* Cr2 F8 Fe1 (Fmm2, no. 42): ML-r2SCAN+U largest local spin moment inside an integration sphere 3.63 μB
* Al1 Mn3 Sb5 (P6/mmm, no. 191): ML-r²SCAN largest local spin moment inside an integration sphere 3.37 μB
* B12 Gd4 Na24 Se9 Te27 (P2₁, no. 4): ML-r²SCAN largest local spin moment inside an integration sphere 7.04 μB
* Cu4 La9 Mn2 (C2/m, no. 12): ML-r²SCAN largest local spin moment inside an integration sphere 3.82 μB
* Co1 Si5 Y3 (Fdd2, no. 43): ML-r²SCAN largest local spin moment inside an integration sphere 0.69 μB
* Mn4 Ti1 Zr1 (P4/mmm, no. 123): ML-r²SCAN largest local spin moment inside an integration sphere 3.44 μB
* Ru2 Sb3 Te1 (Pm, no. 6): ML-r²SCAN largest local spin moment inside an integration sphere 0.44 μB
* Cu1 Ni1 O2 (I4₁/amd, no. 141): ML-r2SCAN+U largest local spin moment inside an integration sphere 1.64 μB
* Cr2 La2 Mo1 Si2 Ta4 (Amm2, no. 38): ML-r²SCAN largest local spin moment inside an integration sphere 2.16 μB
* Cu1 In6 Mn1 (Fm-3m, no. 225): ML-r²SCAN largest local spin moment inside an integration sphere 3.90 μB
* Co1 Cu2 Ge1 S4 (R3, no. 146): ML-r²SCAN largest local spin moment inside an integration sphere 2.30 μB
* MnGaS4 (P2/m): ML-r2SCAN+rVV10 largest local spin moment inside an integration sphere 2.91 μB